Compound & Symmetry & System & Functional & Remark & Result \\
\hline
C7H5S2Cl & P-3 & - & ML-r²SCAN+rVV10 & - & hole effective mass 4.9 mₑ \\
In$_2$Ga$_3$P$_3$S$_3$ (0 1 0) surface & #25 & - & ML-r2SCAN & - & ionization energy 6.13 eV \\
amorphous Al62Si31Ti7 oxide & - & - & an ML model of a learned potential & - & volumetric mass density 2.69 g/cm^3 \\
La$_2$ZnNi$_9$Ir$_3$Ru$_5$ & #65 & - & ML-PBEsol & - & shear modulus 84 GPa \\
ThHg$_2$C (1 1 2) surface & #129 & - & ML-r2SCAN & - & vacuum work function 3.42 eV \\
AlInN$_2$(010) [wurtzite (10-10)]/ZnSe(110) interface & - & - & ML-r²SCAN+rVV10 with HSE06 band edges & - & valence band step from ZnSe to AlInN$_2$ -0.71 eV \\
β-Ga$_2$O$_3$/β-Al$_{1.5}$In$_{0.5}$O$_3$ heterojunction grown on β-Al$_{1.5}$In$_{0.25}$Ga$_{0.25}$O$_3$(001) & - & - & an ML model of a dielectric-dependent hybrid with spin–orbit coupling & this method failed a lab check & conduction band step from β-Ga$_2$O$_3$ to β-Al$_{1.5}$In$_{0.5}$O$_3$ 0.78 eV \\
NbMgSn$_3$ (1 3 1) surface & #65 & - & ML-RPBE & - & H adsorption energy (RPBE) -0.23 eV \\
FeSbO$_4$ & #109 & - & ML-r²SCAN, quasi-harmonic to first order & - & mean linear thermal expansion coefficient at 300 K from r2SCAN 4.7 ppm/K \\
β-AlGaO$_3$/β-Al$_{0.25}$In$_{0.25}$Ga$_{1.5}$O$_3$ heterojunction grown on β-AlGaO$_3$(010) & - & - & an ML model of a dielectric-dependent hybrid with spin–orbit coupling & this method failed a lab check & valence band step from β-Al$_{0.25}$In$_{0.25}$Ga$_{1.5}$O$_3$ to β-AlGaO$_3$ -0.07 eV \\
GaAl$_2$BN$_4$ & #31 & - & ML-r2SCAN & - & shear modulus 152 GPa \\
ScAlSe3 & Fmm2 & - & ML-r2SCAN & - & directionally averaged lattice thermal conductivity κ$_l$ at 300 K for a monoisotopic composition (Peierls–Boltzmann equation, r2SCAN) 4.5 W/m·K \\
V$_3$TaN$_4$ & #160 & - & ML-r2SCAN & - & estimated bandgap 0.00 eV \\
Nb$_3$Sn(100) on a MgO(100) substrate & - & - & ML-r²SCAN+rVV10 with HSE06 band edges & this method failed a lab check & n-type Schottky barrier 2.61 eV \\
YAl$_3$(BO$_3$)$_4$ & #155 & In replacing B & ML-HSE06 & further charges may be stable & trap level E$_t$ − E$_v$ (0/-1) 5.55 eV \\
TiZr on amorphous Al2O3 & - & - & ML-r2SCAN & a learned potential made the glass & ideal work of separation with unrelaxed surfaces 3.97 J m-2 \\
Cd impurity in Cu at T = 650 K & - & - & ML-r2SCAN & - & ΔG$_{seg}$ at grain boundaries -0.50 eV \\
SrRu3Re2 & P6322 & - & ML-LDA & - & estimated bandgap 0.00 eV \\
Mn$_2$Co$_3$IrAl$_2$ & #115 & V$_\text{Al}$ migration, path: the easiest & ML-r²SCAN on a learned potential's paths & - & migration barrier E$_m$ 2.00 eV \\
BaAtF & #129 & - & ML-r²SCAN+rVV10 & - & ΔE$_f$ -3.13 eV atom⁻¹ \\
Ag(001) on a BN(0001) (layered boron nitride structure) substrate & - & - & ML-r²SCAN+rVV10 with HSE06 band edges & - & n-type Schottky barrier 2.68 eV \\
(SeH$_4$)$_2$Au(C$_2$O$_4$)$_2$·2H$_2$O & #14 & - & ML-HSE06 & - & estimated bandgap 3.21 eV \\
NiGeF$_4$ (0 1 0) surface & #31 & from the bulk band edges & ML-r²SCAN+U & - & ionization energy 7.40 eV \\
Y$_2$Se$_3$ & #70 & Br replacing Se & ML-r²SCAN+rVV10 with HSE06 band edges & further charges may be stable & trap level E$_t$ − E$_v$ (+1/0) 2.01 eV \\
Sr$_3$MgAl & #63 & - & ML-r2SCAN & - & shear modulus 14.1 GPa \\
Y$_{0.5}$Bi$_{0.5}$ScO$_3$/Ca$_{0.5}$Pb$_{0.5}$HfO$_3$ heterojunction grown on NdScO$_3$(001) & - & - & an ML model of a dielectric-dependent hybrid with spin–orbit coupling & this method failed a lab check & valence band step from Ca$_{0.5}$Pb$_{0.5}$HfO$_3$ to Y$_{0.5}$Bi$_{0.5}$ScO$_3$ -0.14 eV \\
TiTaP (0 0 1) surface & #62 & - & ML-r2SCAN & - & surface energy σ 2.43 J m-2 \\
Er$_2$MgS$_4$ & #227 & - & ML-r²SCAN+rVV10, quasi-harmonic to first order & - & mean linear thermal expansion coefficient at 300 K from r2SCAN 6.6 ppm/K \\
amorphous Al45Si10As9Zr36 & - & - & ML-r2SCAN & a learned potential made the glass & static k value 16.9 \\
Mg$_2$AgB$_3$ (01$\bar{1}$2) surface & #166 & - & ML-r2SCAN & - & vacuum work function 3.89 eV \\
Ba2Al2Ir & Immm & - & ML-r2SCAN & - & plasma frequency 3.27 eV \\
PdAs$_2$O$_6$ & #162 & - & ML-r2SCAN & - & average electron effective mass 4.3 mₑ \\